Learned estimates of DFT results (not calculations).

## LiCrSi2O6 (space group P21/c)
ML-r2SCAN+U results
stiffness matrix element C12: 75 GPa

## GaGeO3 (space group P-31m)
ML-DFT-r2SCAN results
constant-volume specific heat capacity at 298 K: 0.48 J/(g K)

## CeCu2Ge2 (space group I4/mmm)
ML-DFT-r2SCAN results
CIELAB lightness L*: 76

## RbEuP4O12 (space group P21)
ML-r2SCAN shifted to the HSE06 gap results
absorption coefficient at 589 nm from direct transitions: 0 per μm

## Ba2CaMgTi4N8 (space group P4mm)
ML-DFT-r2SCAN results
maximum d33 over all directions: 10 pC/N

## NiNb2Te5 (space group Cmcm)
ML-r2SCAN+rVV10 results
g(EF): 0.25 per eV per atom

## Hf2Ta4N5 (space group C2221)
ML-DFT-r2SCAN results
density of states at the Fermi level: 0.26 per eV per atom

## ZrBi on Si(110), with segregated Se
ML-r2SCAN with HSE06 band edges results
remark: this method failed a lab check
ΦBp: 0.8 eV

## LaAu (space group Pm-3m)
ML-DFT-r2SCAN results
ν: 0.37

## Ca2IrPd3N4 (space group P-4m2)
ML-DFT-r2SCAN results
cohesive energy with SOC: 4.5 eV/atom

## Y2Co3B6 (space group Cmmm)
ML-DFT-r2SCAN results
rms band velocity at the Fermi level: 2.5 ×10⁵ m/s

## Rb3La4Pu8Tl9S24 (space group C2/m)
ML-r2SCAN+rVV10 shifted to the HSE06 gap results
absorption coefficient at 589 nm from direct transitions: 1 per μm

## Ni4CuZn7 (space group P-4m2)
ML-DFT-r2SCAN results
remark: probably metallic, and in good metals electrons carry most of the heat
minimum lattice thermal conductivity: 1.0 W/(m K)

## Sr2ScZn7Pt5 (space group P42/mcm)
ML-DFT-r2SCAN results
solar absorptance of an opaque sample: 36 %

## BaAu2Ga5 (space group Immm)
ML-DFT-r2SCAN results
g(EF): 0.31 per eV per atom

## RbScPb (space group P4/nmm)
ML-DFT-r2SCAN results
effective LO phonon energy ħω_LO: 14 meV

## LaRh4B4 (space group P42/nmc)
ML-DFT-r2SCAN results
E_coh per atom: 6.2 eV/atom

## Sr2Cu3Ga (space group Fmmm)
ML-DFT-r2SCAN results
localized surface plasmon resonance quality factor −ε1/ε2 at 633 nm: 1.0

## Mg7NbSi2N9 (space group P21/m)
ML-DFT-r2SCAN results
minimum lattice thermal conductivity: 2.3 W/(m K)

## Y2Cr3Ge (space group Cmcm)
ML-DFT-r2SCAN results
modulus of elasticity in tension: 121 GPa

## HfZrNiBi2 (space group C2/m)
ML-DFT-r2SCAN results
bulk modulus −V(∂P/∂V): 80 GPa

## V3Ta3Ir2 (space group R32)
ML-DFT-r2SCAN results
stiffness matrix element C13: 163 GPa

## PdTaS4 (space group P2/m)
ML-r2SCAN+rVV10 results
ε″ (interband, 1.25 eV): 9

## NpVO5 (space group Pbcm)
ML-r2SCAN+U results
vibrational Helmholtz energy A_vib at 200 K: 55 meV/atom

## Cd3Ag2GeSe3S3 (space group P4/mnc)
ML-r2SCAN and r2SCAN+rVV10 results
wavenumber of the highest-lying longitudinal polar phonon: 379 1/cm

## CuAl3O5 (space group P-3m1)
ML-DFT-r2SCAN results
ionic contribution to the dielectric constant: 5

## Pm-3n Nb3Te(110) on R-3m NaInSe2(01-12)
ML-r2SCAN+rVV10 with HSE06 band edges results
remark: this method failed a lab check
ΦBp: 1.7 eV

## LiAl2Cr3Se8 (space group R3m)
ML-r2SCAN shifted to the HSE06 gap results
RI at 589 nm (polarization ⊥ c): 3.4

## Sc4Ag3 (space group I4/mmm)
ML-DFT-r2SCAN results
ε″ (interband, 0.5 eV): 39

## Ca3Zn2In9 (space group Immm)
ML-DFT-r2SCAN results
ρ0 × λ: 19 ×10⁻¹⁶ Ω m²

## Zr3Al2 (space group P42/mnm)
ML-DFT-r2SCAN results
universal anisotropic index: 0.17

## Ca2Zn3Al (space group P63/mmc)
ML-DFT-r2SCAN results
reflectivity at 633 nm: 68 %